Surrogate-model predictions

Task: estimate the ML-r²SCAN+rVV10 result for monoclinic TiS3(001) on a cubic RuGe(100) substrate.
Answer: ideal work of separation 1.18 J m-2

Q: What does ML-r²SCAN+rVV10 give for tetragonal Ta2B(001) on a cubic NaCl(100) substrate (remark: this method failed a lab check: work of separation)?
A: The ideal work of separation is 0.42 J m-2.

Q: What does ML-r²SCAN+rVV10 give for hexagonal WC(10-11) on a L12 NbIr3(110) substrate?
A: The ideal work of separation is 5.6 J m-2.

Task: estimate the ML-r²SCAN+rVV10 result for orthorhombic Ca3SiO(100) on a cubic ScPdSb(110) substrate.
Answer: ideal work of separation 1.6 J m-2

Task: estimate the ML-r²SCAN+rVV10 result for orthorhombic CuTe(001) on a monoclinic LuTaO4(010) substrate (remark: this method failed a lab check: work of separation).
Answer: ideal work of separation 0.25 J m-2

Q: What does ML-r²SCAN+rVV10 give for tetragonal CoPt(101) on an orthorhombic Na2PtO2(011) substrate (remark: this method failed a lab check: work of separation)?
A: The ideal work of separation is 0.92 J m-2.

Q: What does ML-r²SCAN+rVV10 give for cubic SrTl(100) on a cubic HfC(100) substrate?
A: The ideal work of separation is 1.34 J m-2.

Task: estimate the ML-r²SCAN+rVV10 result for P63/mmc Zn(10-10) on Fd-3m Si(100) (remark: this method failed a lab check: work of separation).
Answer: ideal work of separation 1.54 J m-2

Q: What does ML-r²SCAN+rVV10 give for Sc(0001) on B-terminated VB2(0001) (aluminium diboride structure) (remark: this method has passed no lab check, and failed one on pairs that react)?
A: The ideal work of separation is 5.77 J m-2.

Q: What does ML-r²SCAN+rVV10 give for CuPd(110) on GeO2(100) (rutile structure) (remark: this method failed a lab check: a work of adhesion's change between two substrates)?
A: The ideal work of separation is 0.85 J m-2.

Task: estimate the ML-r²SCAN+rVV10 result for orthorhombic Cu2SnTe3(010) on a tetragonal Na3PaF8(110) substrate (remark: this method failed a lab check: work of separation).
Answer: ideal work of separation 0.19 J m-2

Q: What does ML-r²SCAN+rVV10 give for hexagonal YGa2(0001) on a cubic YN(100) substrate (remark: this method failed a lab check: work of separation)?
A: The ideal work of separation is 1.49 J m-2.

Task: estimate the ML-r²SCAN+rVV10 result for pyrochlore Lu2Sn2O7(110) on a rhombohedral RbHoO2(10-14) substrate.
Answer: ideal work of separation 1.22 J m-2

Task: estimate the ML-r²SCAN+rVV10 result for monoclinic HgCdO2(100) on a trigonal MgCl2(0001) substrate.
Answer: ideal work of separation 0.31 J m-2

Task: estimate the ML-r²SCAN+rVV10 result for La(111) on Si-terminated Mo5Si3(110) (W5Si3 structure) (remark: this method has passed no lab check, and failed one on pairs that react).
Answer: ideal work of separation 2.72 J m-2

Task: estimate the ML-r²SCAN+rVV10 result for Rh(111) on MoO2(−101) (tugarinovite structure) (remark: this method has passed no lab check, and failed one on pairs that react).
Answer: ideal work of separation 1.87 J m-2

Task: estimate the ML-r²SCAN+rVV10 result for P42/n Zr3Si(110) on Fm-3m Cu(110).
Answer: ideal work of separation 3.51 J m-2

Q: What does ML-r²SCAN+rVV10 give for rock-salt LiI(100) on a cubic AlP(110) substrate?
A: The ideal work of separation is 0.37 J m-2.

Q: What does ML-r²SCAN+rVV10 give for B2 TiRe(110) on a cubic YZn(110) substrate?
A: The ideal work of separation is 3.49 J m-2.

Q: What does ML-r²SCAN+rVV10 give for P63/mmc Hf(10-11) on Fddd BaAu2P4(011) (remark: this method failed a lab check: work of separation)?
A: The ideal work of separation is 3.01 J m-2.

Task: estimate the ML-r²SCAN+rVV10 result for tetragonal CoSn2(100) on a Mn5Si3-type Y5Si3(10-10) substrate.
Answer: ideal work of separation 2.48 J m-2

Q: What does ML-r²SCAN+rVV10 give for cubic LaNi2(100) on a cubic HfW2(100) substrate?
A: The ideal work of separation is 4.53 J m-2.

Q: What does ML-r²SCAN+rVV10 give for orthorhombic CaH2(100) on a trigonal BeF2(10-10) substrate?
A: The ideal work of separation is 0.95 J m-2.

Q: What does ML-r²SCAN+rVV10 give for Cmcm CaAg(010) on P42/mnm ZnF2(100) (remark: this method failed a lab check: work of separation)?
A: The ideal work of separation is 1.55 J m-2.

Q: What does ML-r²SCAN+rVV10 give for Pm-3m YPt3(100) on Pnnm InS(010) (remark: this method failed a lab check: work of separation)?
A: The ideal work of separation is 2.26 J m-2.

Q: What does ML-r²SCAN+rVV10 give for R-3 Mo3Te4(01-12) on Fm-3m Li2S(111) (remark: this method failed a lab check: work of separation)?
A: The ideal work of separation is 0.26 J m-2.

Task: estimate the ML-r²SCAN+rVV10 result for P63mc MgTe(10-10) on Pnnm FeSe2(010).
Answer: ideal work of separation 0.68 J m-2

Q: What does ML-r²SCAN+rVV10 give for rhombohedral RbYS2(10-14) on a cubic InAs(110) substrate?
A: The ideal work of separation is 0.48 J m-2.

Task: estimate the ML-r²SCAN+rVV10 result for tetragonal FePd(101) on a rhombohedral CuRhO2(11-20) substrate (remark: this method failed a lab check: work of separation).
Answer: ideal work of separation 2.62 J m-2

Task: estimate the ML-r²SCAN+rVV10 result for tetragonal Tb2O2Te(103) on an orthorhombic Li2PdO2(011) substrate.
Answer: ideal work of separation 0.97 J m-2

Q: What does ML-r²SCAN+rVV10 give for fcc Rh(100) on a rhombohedral RbHoS2(10-14) substrate (remark: this method failed a lab check: work of separation)?
A: The ideal work of separation is 1.71 J m-2.

Q: What does ML-r²SCAN+rVV10 give for tetragonal Ti5Se4(110) on a hexagonal Nb5N6(10-12) substrate?
A: The ideal work of separation is 1.71 J m-2.